Crystal  Theory  Work of separation without relaxation [J m⁻²]
ML MoSi2N4/Sn(101)  ML-r2SCAN+rVV10  0.29